Estimates, from a fitted model

For each compound: ML-estimated band gap [eV]; ML-estimated Debye temperature [K]; ML-estimated incompressibility [gigapascals]; ML-estimated enthalpy of formation ΔH_f [eV/atom]; ML-estimated thermal conductivity κ [W/(cm K)]
MgAg0.9Cu0.1P | 1.0 319 74 -0.41 0.0156
Sr6Ga1.95In0.05SnSe11 | 2.2 215 38.9 -1.6 0.0061
Mn0.1Co0.9O | 2.9 495 177 -1.4 0.062
Sr0.1TiCd0.9F6 | 5.3 292 20.0 -3.2 0.0213
SnMgCu2SeS3 | 1.6 281 64 -0.70 0.0226
Mg0.99Cu0.01O | 5.5 928 162 -3.1 0.342
Na0.93Li0.07PSe2 | 2.0 193 21.2 -0.60 0.0113
YSBO2 | 4.1 324 62 -2.8 0.056